Machine-learning estimates, not calculations

alpha-quartz GeO2 (space group P3121), one P atom in place of a host Ge atom directly beside the Co_i defect by estimated HSE06 -> charge-neutral pair binding energy 2.23 eV